A fitted model's guesses for materials that may not exist (not calculations):

* monoclinic Ba2BiSb3Ir4O14 (Pc, monoclinic): ML-r2SCAN meta-GGA (remark: without LO-TO splitting) highest phonon wavenumber at q = 0 (without LO–TO splitting) 715 cm-1
* Ni2Al2Si2O9 (P-3c1): ML-r²SCAN+U shear modulus 124 GPa
* Sc2WN4 (P2/c), V on W's site, in the growth that favours it most: ML-r²SCAN with HSE06 band edges (remark: further charges may be stable) formation energy ΔEf with the Fermi level at the center of the bandgap 1.78 eV
* film of Li (110) on Ni2B (112) (CuAl2 structure): ML-r²SCAN+rVV10 (remark: this method failed a lab check) interfacial work of separation 2.63 J m-2
* (10-10) hexagonal MgTe surface (P63mc, hexagonal), from the bulk band edges: ML-r2SCAN meta-GGA valence band maximum below the vacuum level 6.24 eV
* (10-10) hexagonal Sc4Au3Na surface (P63mc, hexagonal): ML-r2SCAN meta-GGA surface energy 0.99 J m-2
* SiO2–Al2O3–Ta2O5–Sc2O3 glass (50.7 mol% SiO2, 23.1 mol% Al2O3, 22.4 mol% Ta2O5, 3.7 mol% Sc2O3): ML-r2SCAN meta-GGA (remark: a learned potential made the glass) predicted Eg (with band tails) 3.83 eV
* orthorhombic GaPoSbBrCl3 (Pmma, orthorhombic): ML-r²SCAN+rVV10 heat of formation -0.92 eV/atom
* 1L MoSSe (Se side down)/TiN (100) interface: ML-r²SCAN+rVV10 rigid work of separation 0.64 J m-2
* CuBi2HfO6 (R3), Pd on O's site, in the growth that favours it most: ML-r²SCAN with HSE06 band edges (remark: further charges may be stable) formation energy ΔEf with the Fermi level at the center of the bandgap 2.72 eV
* LuSi on GaN(0001): ML-r2SCAN meta-GGA interfacial energy σ 0.12 J m-2
* rhombohedral ordered Hg0.25Zn0.75S0.25Se0.75 (R3m, rhombohedral): ML-HSE06 with spin-orbit coupling predicted energy gap 1.54 eV
* Ag10Si4O13 (P-1), Zn on Si's site: ML-r²SCAN with HSE06 band edges (remark: further charges may be stable) (0/−1) thermodynamic transition level above the valence band edge 0.85 eV
* rhombohedral H9C6Br4N2F9 (R3, rhombohedral): ML-r²SCAN+rVV10 mh 9.8 m0
* tetragonal PtRu2InLa4 (P4/mmm, tetragonal): ML-r2SCAN meta-GGA shear modulus 20.5 GPa
* amorphous Al45Zn23Pb17Ge15 oxide: ML-r²SCAN with HSE06's shift (remark: a learned potential made the glass; this method failed a lab check) predicted Tauc gap 3.89 eV